tetragonal BaNb7O9(001) covered by cubic Sr3SnO(100) | ML-r2SCAN+rVV10 (remark: this method failed a lab check) | work of separation: 1.5 J/m²
orthorhombic SiS2(010) covered by tetragonal Ta3B2(110) | ML-r2SCAN+rVV10 (remark: this method failed a lab check) | work of separation: 2.5 J/m²